# Values estimated by a neural network for possibly hypothetical materials (not calculations)

Calculations on the neutral V_O defect in Sb2Sc4O11 (C2/m, #12) (O-rich conditions) with ML-r²SCAN yield a formation energy of 2.9 eV.
Calculations on the dilute limit of In doping in Nb (Im-3m, #229) with ML-r²SCAN yield a dissolution energy from the elemental solute of -0.3 eV.
Calculations on AlGaCdS4 (I-4, #82) with ML-r²SCAN yield a predicted bandgap of 3.1 eV.
With ML-r2SCAN+rVV10, we obtain for amorphous P45Ag36Sb19 oxide (remark: a learned potential made the glass) an E of 52 GPa.
Calculations on Fr2Rb3Ni2H9 (C2) with ML-r²SCAN yield an effective mass of holes of 15 m_e.
With ML-r²SCAN, we obtain for MnTa2Se4 (C2/m) (remark: without LO-TO splitting) an ω_max(Γ) of 261 1/cm.
Calculations on a-Si0.54Ti0.33Al0.13O1.41N0.35 with ML-r²SCAN (remark: a learned potential made the glass) yield a formation energy of -2.5 eV/atom.
Calculations on Zr on La's site in La3ScO6 (Cmc21) with ML-r2SCAN with HSE06 band edges (remark: further charges may be stable) yield a (+/0) CTL above the VBM of 4.7 eV.
With ML-PBEsol, we obtain for PtIrVTa (Pmmm, #47) a G of 145 GPa.
Calculations on PdPrGe (R3m, #160) with ML-HSE06 (remark: 4f levels left out) yield a predicted bandgap of 0.0 eV.
With ML-r²SCAN, we obtain for a-HfO2-SrO-Y2O3 (40 mol% SrO and 5.3 mol% Y2O3, balance HfO2) (remark: a learned potential made the glass) a static relative permittivity εr of 16.
With ML-HSE06, we obtain for AlCsTeS (Cc, #9) a predicted bandgap of 3.6 eV.
Calculations on W3SnTi3Mg3O19 (P-1, #2) with ML-DD-r2SCANH with spin-orbit coupling yield a predicted bandgap of 3.0 eV.
With ML-r²SCAN, we obtain for a stack with a mixed oxide of germanium (50%) and tungsten (50%) between amorphous SiO2 and amorphous HfO2 (remark: a learned potential made the glass; this method failed a lab check; the HfO2 is largely crystalline) a Vt shift of -0.20 V.
Calculations on Mg2Ge5N8 (P-42m) with ML-HSE06 yield a formation enthalpy of -0.3 eV/atom.
Calculations on Pa2Ba3O8 (R-3m, #166) with ML-r2SCANh yield a predicted bandgap of 4.7 eV.